Surrogate-model predictions

c-Si, lithium–gold complex (Li<sub>Si</sub>–Au<sub>Si</sub>); surrogate HSE06; association energy for Au<sub>Si</sub><sup>1-</sup> + Li<sub>Si</sub><sup>1-</sup> ⇌ (Au<sub>Si</sub>-Li<sub>Si</sub>)<sup>2-</sup> (positive = bound): 1.67 eV
α-quartz O<sub>2</sub>Si, nitrogen–iodine complex (N<sub>O</sub>–I<sub>O</sub>); surrogate HSE06; association energy for I<sub>O</sub><sup>1+</sup> + N<sub>O</sub><sup>1+</sup> ⇌ (I<sub>O</sub>-N<sub>O</sub>)<sup>2+</sup> (positive = bound): 0.76 eV
rutile O<sub>2</sub>Sn (P4<sub>2</sub>/mnm), phosphorus–magnesium complex (P<sub>Sn</sub>–Mg<sub>Sn</sub>); estimated HSE06 (remark: shallow levels aren't counted); transition level ε(1+/0) measured from the VBM: 0.8 eV
corundum (Al<sub>2</sub>O<sub>3</sub>), silicon–rhenium complex (Si<sub>Al</sub>–Re<sub>Al</sub>); surrogate HSE06; association energy for neutral pair from neutral constituents (positive = bound): 1.88 eV